IrBiRbCsSe8 [P21, monoclinic]
functional: ML-r2SCAN
hole effective mass: 2.47 m₀

CuPtCl6 [C2/c], at 300 K
functional: ML-r2SCAN+rVV10
κ_lat without phonon-isotope scattering: 2.02 W/m·K

Ba2Si [Pnma, orthorhombic], silicon self-interstitial (Si(i))
functional: ML-HSE06
remark: further charges may be stable
charge-state transition level (0/1+) referenced to the VBM: 0.27 eV

Rh3FeSc2 (0001) surface [P63/mmc, hexagonal]
functional: ML-r2SCAN
work function Φ: 3.20 eV

CoGa3/GaP(001) contact
functional: ML-r2SCAN
γ_int: 0.95 J m⁻²

amorphous Mg84Ta16 oxide
functional: an ML model of a learned potential
density: 4.36 g/cc

BiSr6Ge2 (11-21) surface [P-62m, hexagonal]
functional: an ML model of the study of adsorption in HSE06+D4 (starting from r2SCAN's structures)
H adsorption energy (HSE06+D4): -1.01 eV

HfScCuAs2O9 [C2/c], at 300 K
functional: ML-r2SCAN+U
κ_lat without phonon-isotope scattering: 2.35 W/m·K